Estimated by a model fitted to DFT

Crystal  Method  Work of separation [J/m²]
Al(100) with a NiAl(111) overlayer  ML-r²SCAN+rVV10  3.46